Machine-learning estimates, not calculations

compound & theory & remark & work of separation [J/m²] \\
\hline
Pmn2₁ WTe₂(001) on F4̄3m GaN(111)A & ML-predicted r2SCAN+rVV10 & this method failed a lab check: work of separation & 0.77 \\
I4/mmm Pt2Si(100) on I41/amd Mo2N(001) & ML-predicted r2SCAN+rVV10 & - & 2.91 \\
P6/mmm SrPd5(10-10) on Cmcm YGe(001) & ML-predicted r2SCAN+rVV10 & - & 3.65 \\
Pm3̄n V₃Sn(100) on Fm3̄m SnTe(100) & ML-predicted r2SCAN+rVV10 & this method failed a lab check: work of separation & 1.85 \\
Sr(001)/PdSi(011) interface & ML-predicted r2SCAN+rVV10 & this method has passed no lab check, and failed one on pairs that react & 2.12 \\
Zr(0001)/BeAl₂O₄(101) interface & ML-predicted r2SCAN+rVV10 & this method failed a lab check: a work of adhesion's change between two substrates & 2.27 \\
P4/nmm ZrSiSe(001) on Cmcm YSi(001) & ML-predicted r2SCAN+rVV10 & - & 1 \\
P6322 Ni3N(10-11) on Im-3m W(100) & ML-predicted r2SCAN+rVV10 & - & 5.88 \\
I4/mcm Ta₂B(001) on P3̄m1 BaMg₂Sb₂(0001) & ML-predicted r2SCAN+rVV10 & this method failed a lab check: work of separation & 1.74 \\
R3̄m SmSI(0001) on Immm Sr₂PdO₃(001) & ML-predicted r2SCAN+rVV10 & - & 0.37 \\
I4̄2m V₃S(110) on P2₁/c Ag₂SiS₃(001) & ML-predicted r2SCAN+rVV10 & this method failed a lab check: work of separation & 1.34 \\
P63/mcm Zr5Al3C(10-10) on P63/mmc Zr(0001) & ML-predicted r2SCAN+rVV10 & - & 3.34 \\